Machine-learning estimates, not calculations

compound	functional	remark	ideal work of separation [J/m2]
ferroelectric orthorhombic HfO2(110) covered by RbNdS2(10-14)	ML-estimated r²SCAN+rVV10	-	1.08
Co2Si(001) covered by Ti2AlN(0001)	ML-estimated r²SCAN+rVV10	-	4.93
Im-3m W(110) on R-3m LiPb(10-11)	ML-estimated r²SCAN+rVV10	-	2.26
Rb2CaH4(001) covered by NbRu(110)	ML-estimated r²SCAN+rVV10	this method failed a lab check: work of separation	1.01